# Neural-network predictions for real and hypothetical materials (not calculations)

Task: estimate the ML-r²SCAN+rVV10 result for HgV2O6 (mercury(II) metavanadate) (Pbcn).
Answer: bulk modulus 129 GPa

Q: What does ML-LDA give for Mo6Ag2N5 (P-3m1)?
A: The bulk modulus is 290 GPa.

Q: What does ML-r²SCAN+rVV10 give for ZrLaN2 (R-3m)?
A: The bulk modulus is 193 GPa.

Task: estimate the ML-r2SCAN result for TaSb3S8 (R-3m).
Answer: bulk modulus 27.8 GPa